Please note that all values here are machine-learned estimates of the indicated method's results, not actual calculations or measurements. Some random noise has been added.

For a layer of TiN(001) on a substrate of HfC(001) (rock salt structure) with 1.2e15 atoms/cm² of Mn sandwiched between them (remark: this method has passed no lab check, and failed one on pairs that react), we find the ML-estimated r2SCAN+rVV10 relaxed film-substrate work of separation to be 3.96 J/m².
For the In(101)/rock salt-type VC(110) stack with 1.25 ML of N between the layers (remark: not checked against measurements), we find the ML-estimated r2SCAN relaxed interfacial work of separation to be 0.7 J/m².
The ML-estimated r2SCAN+rVV10 number for the relaxed separation work of the In(101)/rock salt-type ZrC(001) stack with F at an areal density of 13.6 nm^-2 between the layers (remark: this method has passed no lab check, and failed one on pairs that react) is 1.4 J/m².
The value we adopt for the ML-estimated r2SCAN relaxed work of adhesion of a film of Cd(0001) on B-ended aluminium diboride-type NbB2(0001) with 8.6e14 C atoms per square centimetre at the interface (remark: not checked against measurements) is about 0.54 J/m².
In the case of the Ga(010)/corundum-type Al2O3(01-12) interface after the addition of 7.2 atoms/nm² of S (remark: not checked against measurements), the work of separation after relaxation from ML-estimated r2SCAN is 0.43 J/m2.
Our ML-estimated r2SCAN+rVV10 estimate of the work of separation (relaxed separated slabs minus the joined interface, per unit area, with the impurity on its preferred side) for Ce(111) deposited over Cl at 2.2 atoms per nm² on TiSi2(111) (C54 structure) (remark: this method has passed no lab check, and failed one on pairs that react) is about 2.57 J/m2.
With the ML-estimated r2SCAN+rVV10 functional, the relaxed adhesion energy (work per area to split the interface, minimized over which surface keeps the impurity) for Sn(100) on ZrN(001) (rock salt structure) with 1/4 ML of Ti between them (remark: this method has passed no lab check, and failed one on pairs that react) works out to about 1.9 J/m².
The ML-estimated r2SCAN+rVV10 number for the relaxed adhesion energy (work per area to split the interface, minimized over which surface keeps the impurity) of an interface holding a sheet density of 1.0e15 C atoms per cm² between In(101) and TaSi2(11-21) (C40 structure) (remark: this method has passed no lab check, and failed one on pairs that react) is 1.49 J/m2.
Entry for the Mo(110)/Ru-ended RuSi(111) (caesium chloride structure) interface with 6.8e14 atoms/cm² of O (remark: this method has passed no lab check, and failed one on pairs that react): ML-estimated r2SCAN+rVV10 work of separation after relaxation = about 2.3 J/m².
For the Bi(0001)/In2O3(110) (bixbyite structure) boundary decorated with 1.4e15 atoms/cm² of C (remark: this method failed a lab check: a work of adhesion's change between two substrates), the relaxed interfacial work of separation expected from ML-estimated r2SCAN+rVV10 is 0.7 J/m2.
According to ML-estimated r2SCAN, the work of separation (relaxed, with the impurity staying on whichever surface gives the lower energy) for the TiN(001)/MnP-type PtSi(011) interface after the addition of 3.4e14 H atoms per square centimetre (remark: not checked against measurements) equals about 0.81 J/m2.
Here the work of separation (relaxed, with the impurity staying on whichever surface gives the lower energy) for Os(0001) in contact with YF3(001) (β-YF3 structure) across an interface containing 0.14 ML of F (remark: not checked against measurements) is given by ML-estimated r2SCAN as 0.62 J/m².
For reference, the ML-estimated r2SCAN interfacial work of separation for an interface holding F at a dose of 1.0e15 cm^-2 between NiAl(110) and WSi-ended W5Si3-type W5Si3(110) (remark: not checked against measurements) is 0.4 J/m2.
Within ML-estimated r2SCAN+rVV10, the relaxed adhesion energy (work per area to split the interface, minimized over which surface keeps the impurity) for the Nb(110)-on-B-ended Ta2B(001) (CuAl2 structure) interface carrying O at a dose of 1.2e15 cm^-2 (remark: this method has passed no lab check, and failed one on pairs that react) comes to 1.2 J/m2.
For the RuAl(110)/In2O3(110) (bixbyite structure) stack with Cl at a dose of 6.9e14 cm^-2 between the layers (remark: this method failed a lab check: a work of adhesion's change between two substrates), we find the ML-estimated r2SCAN+rVV10 work of separation after relaxation to be 0.5 J/m².
At the ML-estimated r2SCAN level, the work of separation (relaxed, with the impurity staying on whichever surface gives the lower energy) for the Sr(111)/Al-ended 211 MAX-type V2AlC(0001) boundary decorated with 5.2 C atoms per square nanometre (remark: not checked against measurements) is 1.3 J/m².
In this work, the work of separation (relaxed, with the impurity staying on whichever surface gives the lower energy) for the La(001)/Hf-ended orthorhombic perovskite-type SrHfO3(101) interface after the addition of 2.3e14 Cl atoms per square centimetre (remark: not checked against measurements) at the ML-estimated r2SCAN level is 1.17 J/m2.
